{"compound": "Cu2ZnAl", "space_group": "P3m1", "system": "Zn and Al on each other's sites, charge: 0", "method": "ML-r²SCAN", "energy to exchange two nearby atoms [eV]": 0.1}
{"compound": "BaEr3Co7Si7", "space_group": "P4/nmm, no. 129", "system": "Si and Er on each other's sites, charge: 0", "method": "ML-r²SCAN", "energy to exchange two nearby atoms [eV]": 3.7}
{"compound": "Nd2Zn10AgRh", "space_group": "Pmc21", "system": "Zn and Rh on each other's sites, charge: 0", "method": "ML-r²SCAN", "energy to exchange two nearby atoms [eV]": 0.3}
{"compound": "Ti21CuSi3SbTe16", "space_group": "P3", "system": "Ti and Si on each other's sites, charge: 0", "method": "ML-r²SCAN", "energy to exchange two nearby atoms [eV]": 2.7}
{"compound": "Y24Mg7Pt", "space_group": "Pm-3m, no. 221", "system": "Y and Mg on each other's sites, charge: 0", "method": "ML-r²SCAN", "energy to exchange two nearby atoms [eV]": 0.6}
{"compound": "YbAs2Ge2", "space_group": "I4/mmm, no. 139", "system": "As and Ge on each other's sites, charge: 0", "method": "ML-r²SCAN", "energy to exchange two nearby atoms [eV]": 0.8}
{"compound": "Rh2Pt7", "space_group": "C2/m, no. 12", "system": "Pt and Rh on each other's sites, charge: 0", "method": "ML-r²SCAN", "energy to exchange two nearby atoms [eV]": 0.0}
{"compound": "α-platinum dioxide", "space_group": "P6_3mc, no. 186", "system": "Pt and O on each other's sites, charge: 0", "method": "ML-r²SCAN", "energy to exchange two nearby atoms [eV]": 7.1}
{"compound": "Ag5H4Pd5Au2", "space_group": "P3m1, no. 156", "system": "Pd and Au on each other's sites, charge: 0", "method": "ML-r²SCAN", "energy to exchange two nearby atoms [eV]": 0.1}
{"compound": "Co2ZnIrAl4", "space_group": "R-3m, no. 166", "system": "Ir and Zn on each other's sites, charge: 0", "method": "ML-r²SCAN", "energy to exchange two nearby atoms [eV]": 0.4}
{"compound": "Ba2SrCu3F14", "space_group": "C2/c", "system": "Ba and Sr on each other's sites, charge: 0", "method": "ML-r²SCAN", "energy to exchange two nearby atoms [eV]": 0.9}
{"compound": "ordered Ga1.5Al0.5O3", "space_group": "R-3, no. 148", "system": "Al and Ga on each other's sites, charge: 0", "method": "ML-r²SCAN", "energy to exchange two nearby atoms [eV]": 0.0}
{"compound": "CuSr3", "space_group": "Pm-3m, no. 221", "system": "Sr and Cu on each other's sites, charge: 0", "method": "ML-r²SCAN", "energy to exchange two nearby atoms [eV]": 1.8}
{"compound": "ordered GaAs0.25P0.75", "space_group": "Amm2, no. 38", "system": "As and Ga on each other's sites, charge: 0", "method": "ML-r²SCAN+rVV10", "energy to exchange two nearby atoms [eV]": 2.9}
{"compound": "Si3Te2O12", "space_group": "R-3, no. 148", "system": "Si and Te on each other's sites, charge: 0", "method": "ML-r²SCAN", "energy to exchange two nearby atoms [eV]": 3.3}
{"compound": "PtAuBi6", "space_group": "P-31m, no. 162", "system": "Bi and Au on each other's sites, charge: 0", "method": "ML-r²SCAN", "energy to exchange two nearby atoms [eV]": 1.0}
{"compound": "CuAl", "space_group": "Pm-3m, no. 221", "system": "Al and Cu on each other's sites, charge: 0", "method": "ML-r²SCAN", "energy to exchange two nearby atoms [eV]": 0.9}
{"compound": "Sn2NbSe6", "space_group": "C2/m", "system": "Sn and Nb on each other's sites, charge: 0", "method": "ML-r²SCAN+rVV10", "energy to exchange two nearby atoms [eV]": 0.4}
{"compound": "Ti3PuO8", "space_group": "Immm, no. 71", "system": "Pu and Ti on each other's sites, charge: 0", "method": "ML-r²SCAN", "energy to exchange two nearby atoms [eV]": 1.3}
{"compound": "SrLaRhFe", "space_group": "F-43m", "system": "Sr and La on each other's sites, charge: 0", "method": "ML-r²SCAN", "energy to exchange two nearby atoms [eV]": -0.2}
{"compound": "ordered Cs0.875Li0.125Pb", "space_group": "Pa-3, no. 205", "system": "Pb and Cs on each other's sites, charge: 0", "method": "ML-r²SCAN+rVV10", "energy to exchange two nearby atoms [eV]": 1.2}
{"compound": "HfPd", "space_group": "Cmcm, no. 63", "system": "Hf and Pd on each other's sites, charge: 0", "method": "ML-r²SCAN", "energy to exchange two nearby atoms [eV]": 2.5}
{"compound": "NbGe4C4", "space_group": "P-3m1, no. 164", "system": "Ge and Nb on each other's sites, charge: 0", "method": "ML-r²SCAN", "energy to exchange two nearby atoms [eV]": 3.4}
{"compound": "Bi2Mg9Te6", "space_group": "C2, no. 5", "system": "Bi and Mg on each other's sites, charge: 0", "method": "ML-r²SCAN+rVV10", "energy to exchange two nearby atoms [eV]": 2.8}